Surrogate-model predictions for possibly hypothetical materials (not calculations).

compound & symmetry & system & functional & remark & result \\
\hline
SrGeSi2O7 & No. 5 & - & ML-r2SCAN & - & hole mass 3.3 m_e \\
rhombohedral LiMn$_{2}$F$_{6}$ & R$\bar{3}$ & - & ML-r2SCAN & - & hole mass 9.2 m_e \\
monoclinic ZnGaNi$_{7}$Pd$_{3}$Rh & C2/m & - & ML-r2SCAN & - & bulk modulus 193 GPa \\
monoclinic BaBe(AsO$_{4}$)F & Cc & - & ML-HSE06 & - & predicted band gap 6.74 eV \\
orthorhombic Ti$_{5}$Rh$_{6}$Cu (001) & Immm & - & an ML model of the study of adsorption in HSE06 (starting from r2SCAN's structures) & - & adsorption energy of H by HSE06 -0.79 eV \\
orthorhombic Y$_{3}$SiTe$_{2}$ & Immm & - & ML-r2SCAN+rVV10 & - & predicted band gap 0.00 eV \\
tetragonal LaAlSi & I4$_{1}$md & - & ML-r2SCAN & - & phonon-limited resistivity at 300 K 45.0 μΩ cm \\
a-Si$_{35.6}$Zr$_{5.8}$O$_{10.6}$N$_{48.1}$ & - & - & ML-r2SCAN+rVV10 & a learned potential made the glass & formation energy -1.45 eV/atom \\
monoclinic LaPd$_{2}$GaSi & C2/m & - & ML-r2SCAN & - & shear modulus 36.0 GPa \\
Si$_{3}$N$_{4}$(10$\bar{1}$0) [P6$_{3}$/m] covered by ZrPtGe(100) [Pnma] & - & - & ML-r2SCAN+rVV10 & this method failed a lab check & work of separation 3.45 J/m² \\
Pt & Fm-3m & dilute Ga solute & ML-r2SCAN & - & heat of solution from its element -1.84 eV \\
In0.25Al0.75P0.875Sb0.125/In0.375Ga0.625P on Si0.25Ge0.75(001) & - & - & ML-HSE06 + SOC & this method failed a lab check & electron barrier from the first layer into the second 0.23 eV \\
Mo(100) [Im$\bar{3}$m]/AlN(10$\bar{1}$0) [P6$_{3}$mc] & - & - & ML-r2SCAN+rVV10 with HSE06 band edges & this method failed a lab check & electron barrier 2.60 eV \\
trigonal RaCr$_{2}$RuO$_{6}$ & P312 & - & ML-r2SCAN+U & - & predicted band gap 0.62 eV \\
monoclinic PdSiSe$_{3}$ & C2/m & S interstitial & an ML model of the study of a defect (r2SCAN+rVV10, against HSE06's band edges) & further charges may be stable & defect's formation energy in mid-gap, under the growth that favours it 2.03 eV \\
Ga3RhN & Pm-3m & N migration by the vacancy mechanism, path: the easiest & ML-r2SCAN on a learned potential's paths & - & migration barrier 2.23 eV \\